YTiSi2 (Amm2), (001) surface by an ML model of the study of adsorption in HSE06+D4 (starting from r2SCAN+rVV10's structures) -> ΔE_ads(CO) at the HSE06-D4 level -1.90 eV
NbPt2 contact on AlN(000-1) by ML-DFT (r2SCAN) -> interface energy per unit area 2.37 J m-2
AlAs/Hg0.4375Cd0.125Mg0.4375Se on GaSb(001) by ML-HSE06 with spin–orbit coupling (remark: this method failed a lab check) -> electron barrier from AlAs into Hg0.4375Cd0.125Mg0.4375Se -0.69 eV
K0.5Na0.5NbO3/LaAl0.75Lu0.25O3 on SrSnO3(001) by an ML model of a dielectric-dependent hybrid with spin–orbit coupling (remark: this method failed a lab check) -> electron barrier from K0.5Na0.5NbO3 into LaAl0.75Lu0.25O3 3.11 eV
Ac6PtS12 (0001) surface (R-3, rhombohedral) by ML-DFT (r2SCAN) -> ionization potential 5.34 eV
Ac3TaSe7 (C2221, orthorhombic) by ML-DFT (r2SCAN) -> hole effective mass 0.72 m_0
Ni(Os) alloy at 850 K by ML-DFT (r2SCAN) -> ΔG_seg (bulk → GB) -0.15 eV
PtAuNbO6 (P-31c, trigonal) by ML-hybrid DFT (HSE06) -> estimated electronic band gap 1.37 eV
NaNbO3/BiGaO3 on KTaO3(001) by an ML model of a dielectric-dependent hybrid with spin–orbit coupling (remark: this method failed a lab check) -> electron barrier from NaNbO3 into BiGaO3 0.71 eV
In0.125Ga0.875As0.625Sb0.375/AlAs0.375Sb0.625 on GaAs0.8125Sb0.1875(001) by ML-HSE06 with spin–orbit coupling (remark: this method failed a lab check) -> electron barrier from In0.125Ga0.875As0.625Sb0.375 into AlAs0.375Sb0.625 0.20 eV
amorphous PtBH (atomic ratio Pt:B:H = 85:4:11, mass density 2.959 g cm⁻³) by ML-r2SCAN+rVV10 (remark: a learned potential made the glass) -> ΔEf 0.06 eV atom⁻¹
BaCu4AgPSe8N (I-42m, tetragonal), neutral Vac_Cu defect, in the copper-rich limit by ML-DFT (r2SCAN) -> formation energy E_f 0.64 eV
In0.1875Ga0.8125As0.3125Sb0.6875/In0.125Al0.875As0.4375Sb0.5625 on In0.125Al0.875Sb(001) by ML-HSE06 with spin–orbit coupling (remark: this method failed a lab check) -> electron barrier from In0.1875Ga0.8125As0.3125Sb0.6875 into In0.125Al0.875As0.4375Sb0.5625 0.70 eV
DyZrScGa6 (I-4) by ML-DFT (r2SCAN) -> shear modulus 59 GPa
BiAlO3 (001) surface (P4mm, tetragonal) by ML-r2SCAN+D4 -> specific surface energy 1.03 J m-2
a-SiO2/molybdenum oxide/a-HfO2 heterostructure with an interlayer cation sheet density of 3.6×10¹⁴ cm⁻² by ML-DFT (r2SCAN) (remark: a learned potential made the glass; this method failed a lab check; the HfO2 is largely crystalline) -> shift in threshold voltage -0.245 V
Ca4Au3Sb (Im-3m, cubic), neutral Vac_Au defect, in the gold-rich limit by ML-r2SCAN+rVV10 -> formation energy E_f 1.21 eV
Mg2Rh4Si3 (C2/m, monoclinic) by ML-DFT (r2SCAN) -> plasma frequency 4.23 eV
Li3MnO4 (Pmn21, orthorhombic) by ML-DFT (r2SCAN) -> estimated electronic band gap 2.00 eV
amorphous SiO2/HfO2 with an oxide layer of 75% Th and 25% V by ML-DFT (r2SCAN) (remark: a learned potential made the glass; this method failed a lab check; the HfO2 is largely crystalline) -> shift in threshold voltage -0.324 V
Hf7Nb7InAg6Ge28Cl14 (P1, triclinic) by ML-DFT (r2SCAN) -> estimated electronic band gap 0.00 eV
Gd2Mn3Sb4S12 (P-1) by ML-DFT (r2SCAN) -> ΔHf -1.00 eV atom⁻¹
Sn3Ta gate on amorphous HfO2 by ML-DFT (r2SCAN) (remark: a learned potential made the glass; this method failed a lab check) -> metal gate effective work function 4.27 eV
Ag4SiP8 (I41/a), (110) surface by ML-DFT (r2SCAN) -> ionization potential 5.04 eV
ZnMg3Te4 (I-42m) by ML-hybrid DFT (HSE06) -> estimated electronic band gap 2.98 eV
Ba2MnTi2O7 (001) surface (P-421m, tetragonal) by an ML model of the study of adsorption in HSE06+D4 (starting from r2SCAN's structures) -> ΔE_ads(H2O) at the HSE06-D4 level -0.96 eV
YC (100) surface (Fm-3m, cubic) by ML-RPBE -> E_ads(O) from RPBE -1.56 eV
amorphous Co70B24Si6 by ML-DFT (r2SCAN) (remark: a learned potential made the glass) -> mass density (ρ) 7.96 g/cc
Pm-3m HfRu(110) on Pmna PdP2O6(210) by ML-r2SCAN+rVV10 with HSE06 band edges (remark: this method failed a lab check) -> n-type Schottky barrier 2.30 eV
ZnMo2O7 (P21, monoclinic) by ML-DFT (r2SCAN) -> ΔHf -1.95 eV atom⁻¹
Al3O3Cl3 (10-10) surface (P63/m, hexagonal) by ML-r2SCAN+rVV10 -> ionization potential 8.25 eV
Ca2GeO4 (100) surface (Pbca, orthorhombic) by ML-DFT (r2SCAN) -> specific surface energy 0.99 J m-2